Task: estimate the ML-r2SCAN meta-GGA result for SrAuTeO6 (C2, monoclinic).
Answer: estimated band gap 0.8 eV

Q: What does ML-r2SCAN meta-GGA give for CdInSbTe (R3m, rhombohedral)?
A: The estimated band gap is 0.5 eV.